Estimates, from a fitted model

Columns: ML-estimated bulk modulus [GPa]; ML-estimated melting temperature T_m [K]; ML-estimated Debye θ [K]
DyOsI15 = 9.6 554 99.1
Li₂Te₂O₇ = 100 1183 508
NiN2 = 208 1238 632
Na₀.₈Ag₀.₂F = 51 961 379
V3SnN = 167 1746 353
Ti3N0.516P0.774 = 172 2155 513
Sr₂.₄₃Fe₀.₄₇Ca₀.₁₂Al₁.₉₅Tb₀.₀₃Si₃O₁₂ = 129 1796 594
NaP₃ = 18.6 738 278
Eu₃Cd₄As₅ = 52 1391 222
RuPt₈ = 274 1821 246
Ca₀.₉₈Sr₀.₀₂CO₃ = 70 1341 493
SmSb₆O₁₂ = 61 1297 316
C₄GaSiTi₆ = 170 2364 729
Sr₄IF₇ = 61 1440 299
BRe₂ = 402 2747 439
Ba2TaO3N = 112 1853 343
CsYbAs4O12 = 51 1344 325
RbEu(NiP)₄ = 60 1388 262
Li9LaAs4 = 41.1 1458 413
FeCoMn (Fm-3m) = 148 1574 442
Gd₀.₈Sm₀.₂Sb = 61 2194 226
BRh = 264 2014 517
Li₂GeSe₃ = 31.4 873 228
In₂PdS₄ (Fd-3m, no. 227) = 61 1252 238